Properties predicted by machine learning.

ML-DFT-r2SCAN run on Mn3Sb6P4S12O10 [P42/mbc], temperature: 300 finished: direction-averaged phonon thermal conductivity of the isotopically pure crystal at 300 K from the Boltzmann transport equation with r2SCAN = 0.91 W m-1 K-1
ML-DFT-r2SCAN run on Tm2Ag3I9O28 [P1], at 300 K finished: lattice thermal conductivity without isotope scattering = 0.84 W m-1 K-1
ML-DFT-r2SCAN run on monoclinic RuAsSe [P21], at 300 K finished: lattice thermal conductivity without isotope scattering = 23.2 W m-1 K-1
ML-DFT-r2SCAN run on NdAlO3 perovskite [R-3c], at 300 K finished: lattice thermal conductivity without isotope scattering = 7.8 W m-1 K-1
ML-DFT-r2SCAN run on rhombohedral Lu2Sc6Al10O27 [R32], temperature: 300 finished: direction-averaged phonon thermal conductivity of the isotopically pure crystal at 300 K from the Boltzmann transport equation with r2SCAN = 6.9 W m-1 K-1
ML-DFT-r2SCAN run on Zn2AlSbO6 [Fm-3m], at 300 K finished: lattice thermal conductivity without isotope scattering = 5.1 W m-1 K-1
ML-r2SCAN+rVV10 run on monoclinic Cs2SnGeTe4 [P21/c], temperature: 300 finished: direction-averaged phonon thermal conductivity of the isotopically pure crystal at 300 K from the Boltzmann transport equation with r2SCAN = 0.240 W m-1 K-1
ML-DFT-r2SCAN run on CaTi4Nb2P4O24 [R-3], temperature: 300 finished: direction-averaged phonon thermal conductivity of the isotopically pure crystal at 300 K from the Boltzmann transport equation with r2SCAN = 1.79 W m-1 K-1
ML-DFT-r2SCAN run on triclinic Zr4O7(O2) [P1] finished: direction-averaged phonon thermal conductivity of the isotopically pure crystal at 300 K from the Boltzmann transport equation with r2SCAN = 5.1 W m-1 K-1
ML-DFT-r2SCAN run on hexagonal YCoO2 [P63/mmc] finished: direction-averaged phonon thermal conductivity of the isotopically pure crystal at 300 K from the Boltzmann transport equation with r2SCAN = 20.3 W m-1 K-1
ML-r2SCAN+rVV10 run on monoclinic YCuSe2 [P2/m], temperature: 300 finished: direction-averaged phonon thermal conductivity of the isotopically pure crystal at 300 K from the Boltzmann transport equation with r2SCAN = 2.43 W m-1 K-1
ML-DFT-r2SCAN run on monoclinic RaC2O2N2 [P2/m], at 300 K finished: lattice thermal conductivity without isotope scattering = 1.18 W m-1 K-1
ML-r2SCAN+rVV10 run on monoclinic Tl2MoSe4 [C2], at 300 K finished: lattice thermal conductivity without isotope scattering = 0.36 W m-1 K-1
ML-r2SCAN+rVV10 run on monoclinic Ca5MnSe6 [C2/m] finished: direction-averaged phonon thermal conductivity of the isotopically pure crystal at 300 K from the Boltzmann transport equation with r2SCAN = 4.3 W m-1 K-1
ML-DFT-r2SCAN run on monoclinic Mg2SrUO6 [P21/c], at 300 K finished: lattice thermal conductivity without isotope scattering = 2.83 W m-1 K-1
ML-DFT-r2SCAN run on cubic Ba2FeNbO6 [Fm-3m], at 300 K finished: lattice thermal conductivity without isotope scattering = 6.1 W m-1 K-1
ML-DFT-r2SCAN run on orthorhombic CdHg2Se3 [Imm2] finished: direction-averaged phonon thermal conductivity of the isotopically pure crystal at 300 K from the Boltzmann transport equation with r2SCAN = 0.68 W m-1 K-1
ML-DFT-r2SCAN run on orthorhombic YHZrS4 [Imma], at 300 K finished: lattice thermal conductivity without isotope scattering = 3.5 W m-1 K-1
ML-DFT-r2SCAN run on Ba3Sc2P4 [I41/acd], at 300 K finished: lattice thermal conductivity without isotope scattering = 1.43 W m-1 K-1
ML-DFT-r2SCAN run on tetragonal BiSbO3 [P41212], temperature: 300 finished: direction-averaged phonon thermal conductivity of the isotopically pure crystal at 300 K from the Boltzmann transport equation with r2SCAN = 1.15 W m-1 K-1
ML-DFT-r2SCAN run on monoclinic CsCaAlTe3 [C2/c], temperature: 300 finished: direction-averaged phonon thermal conductivity of the isotopically pure crystal at 300 K from the Boltzmann transport equation with r2SCAN = 0.60 W m-1 K-1
ML-r2SCAN+rVV10 run on orthorhombic Al6Cd3Te2S12 [Pnma] finished: direction-averaged phonon thermal conductivity of the isotopically pure crystal at 300 K from the Boltzmann transport equation with r2SCAN = 2.40 W m-1 K-1
ML-r2SCAN+U run on Cr2WO6 [P42/mnm], at 300 K finished: lattice thermal conductivity without isotope scattering = 26.1 W m-1 K-1
ML-r2SCAN+U run on monoclinic GdIn2CrO6 [C2/m], at 300 K finished: lattice thermal conductivity without isotope scattering = 7.5 W m-1 K-1